Estimates for ideal, clean interfaces

We ran ML-predicted r2SCAN+rVV10 on the cubic LaPt2 (100)/fluorite-type RaF2 (111) interface (remark: this method failed a lab check: work of separation) and found that its work of separation W_sep is 1.26 J/m2.

We ran ML-predicted r2SCAN+rVV10 on the cubic ThN (111)/hexagonal InN (11-20) interface (remark: this method failed a lab check: work of separation) and found that its work of separation W_sep is 3.37 J/m2.

When the tetragonal Ir3Si (001)/orthorhombic antiperovskite Sr3SiO (010) interface is calculated with ML-predicted r2SCAN+rVV10 (remark: this method failed a lab check: work of separation), the work of separation W_sep is 2.16 J/m2.

We ran ML-predicted r2SCAN+rVV10 on the marcasite-type CuSe2 (010)/β-TeO3 (01-12) interface (remark: this method failed a lab check: work of separation) and found that its work of separation W_sep is 1.18 J/m2.

We ran ML-predicted r2SCAN+rVV10 on the D022 NbGa3 (001)/cubic TbHg (110) interface and found that its work of separation W_sep is 2.53 J/m2.

When the hexagonal Ta2AlC (0001)/monoclinic Pt5Se4 (001) interface is calculated with ML-predicted r2SCAN+rVV10, the work of separation W_sep is 3.12 J/m2.

We ran ML-predicted r2SCAN+rVV10 on the rock-salt NdS (100)/orthorhombic PdSe2 (001) interface (remark: this method failed a lab check: work of separation) and found that its work of separation W_sep is 1.21 J/m2.

We ran ML-predicted r2SCAN+rVV10 on the monoclinic TaSb2 (10-1)/ε-GaSe (0001) interface (remark: this method failed a lab check: work of separation) and found that its work of separation W_sep is 0.25 J/m2.